These calculated values have been blurred a little, so none is exact

Formula & Space group & System & Theory & Remark & Result \\
\hline
orthorhombic hafnia & Pca2_1 & F on the O site neighboring La on the Hf site (F(O)–La(Hf)) & approximate HSE06 & - & binding energy (positive if they attract) (F_O(+1) + La_Hf(0) → F_O–La_Hf(+1)) 0.22 eV \\
β-gallium(III) oxide & - & Ti on the Ga site neighboring an O-site vacancy (Ti(Ga)–V(O)) & approximate HSE06 & - & binding energy (positive if they attract) (Ti_Ga(0) + v_O(0) → Ti_Ga–v_O(0)) -0.43 eV \\
α-quartz SiO2 & P3221 & F on O's site next to Mg on Si's site & approximate HSE06 & the host may rearrange around F_O–Mg_Si(+2); the host may rearrange around Mg_Si(+1); a lower state of Mg_Si(+1) may be missing & binding energy (positive if they attract) (F_O(+1) + Mg_Si(+1) → F_O–Mg_Si(+2)) 1.59 eV \\
monoclinic HZO & Pc & Al on the Hf site neighboring Y on the Hf site (Al(Hf)–Y(Hf)), compositionally ordered alloy & approximate HSE06 & the host may rearrange around Al_Hf–Y_Hf(0) & binding energy (positive if they attract) (between neutral defects) 0.96 eV \\